Output of a DFT surrogate (not calculations):

amorphous Ge$_{16}$Te$_{16}$Se$_{68}$ (at.%) by ML-r2SCAN+D3 (remark: a learned potential made the glass) -> form. energy 0.0 eV atom⁻¹
Nb$_4$Ga$_2$Ni$_4$HgSb$_4$ [I$\bar{4}$2d, No. 122] by ML-r²SCAN -> hole effective mass 1.3 m₀
a-Ga$_{0.6}$Zr$_{0.4}$O$_{1.7}$/AlGaAs$_2$ by ML-r2SCAN with hybrid band edges (remark: a learned potential made the glass; this method failed a lab check) -> conduction band offset E$_c$(insulator) − E$_c$(semiconductor) 0.2 eV
Tl2NiPu3O12 [P-1] by ML-HSE -> electronic part of the relative permittivity (ε$_{el}$) 4.9